Estimates, from a fitted model

Columns: ML-estimated formation energy [eV/atom]; ML-estimated coefficient of thermal conductivity [W/(m K)]
Ag4Zr: -0.08 32
IOSm: -2.99 2.8
FLuO: -4.18 5.7
GdSc2: -0.13 9
Mg2AsP3: -0.50 4.2
Eu2NiO4: -2.77 4.2
Br4Ta: -1.04 1.1
F5Zn2: -2.37 4.0
AuSi: -0.05 34
Cs2O13S2Te2: -1.52 1.8
Cd11Fe2: 0.09 16
Zr5.95Hf0.05Si6: -1.00 29
GeNi2Rh: -0.37 15
Cu5In4Sn2Te13: -0.30 1.4
ClK3: -1.02 57
MnN3Nd2: -1.38 4.2